ML estimates for known or invented materials:

[ML-r2SCANh] CuZn2Ta2O8 (space group C2/c): estimated bandgap = 2.9 eV
[ML-r²SCAN] BaGa3Cr4 (space group P4/mmm): estimated bandgap = 0.0 eV
[ML-GGA-PBEsol] Y5PoTeSe5 (space group I4/mmm): estimated bandgap = 0.0 eV
[ML-r²SCAN] Ta2Nb2Rh (space group Fmmm): estimated bandgap = 0.0 eV